Machine-learning estimates, not calculations

Task: estimate the surrogate HSE06 result for a pair made of a Ni interstitial defect and S incorporated on the P sublattice (Niᵢ–S_P) in zincblende gallium monophosphide (remark: shallow levels aren't counted).
Answer: transition level above valence band (+2/+1) 0 eV

Task: estimate the ML-estimated HSE06 result for a pair made of Lu incorporated on the Ga sublattice and Fe incorporated on the Ga sublattice (Lu_Ga–Fe_Ga) in β-gallia.
Answer: binding energy (positive if they attract) (between neutral defects) 0.05 eV

Q: What does ML-predicted HSE06 give for interstitial Mn next to interstitial Na in HfO2 [Pca21] (remark: shallow levels aren't counted)?
A: The transition level above valence band (-2/-4) is 5.94 eV.

Task: estimate the ML-predicted HSE06 result for a pair made of Mg incorporated on the C sublattice and Ga incorporated on the Si sublattice (Mg_C–Ga_Si) in 4H-carborundum.
Answer: binding energy (positive if they attract) (Fermi level at the valence band's top) 1.82 eV

Q: What does surrogate HSE06 give for Te on N's site next to interstitial N in wurtzite AlN [P63mc] (remark: shallow levels aren't counted)?
A: The transition level below conduction band (+3/+2) is 4.99 eV.

Q: What does surrogate HSE06 give for a pair made of Cu incorporated on the Si sublattice and As incorporated on the Si sublattice (Cu_Si–As_Si) in quartz (silicon(IV) oxide) [No. 154] (remark: shallow levels aren't counted)?
A: The transition level above valence band (0/-1) is 2.62 eV.

Task: estimate the ML-r²SCAN result for interstitial Fe diffusion in lanthanum aluminum oxide (LaAlO₃) [No. 167] (rhombohedral, 3+ charge state).
Answer: migration barrier 1.6 eV

Q: What does estimated HSE06 give for Mg on B's site next to Ta on B's site in h-BN [P63/mmc] (remark: shallow levels aren't counted)?
A: The transition level below conduction band (+2/+1) is 4.97 eV.